Output of a DFT surrogate for known or invented materials:

[ML-r²SCAN] tetragonal neodymium calcium oxide Nd2CaO4 in I4/mmm, temperature: 300 K: kL (no isotope scattering) = 4 W/m-K
[ML-r²SCAN] tetragonal intermetallic CaScPt2Ga in I-4m2: electrical resistivity at 300 K = 30 μΩ-cm
[ML-r²SCAN] orthorhombic intermetallic Y4ZnAl3 in Imm2: enthalpy of formation = -0.4 eV per atom
[ML-r²SCAN] Y3Si5/Ga2AsP(001) stack: interface energy = -0.1 J/m²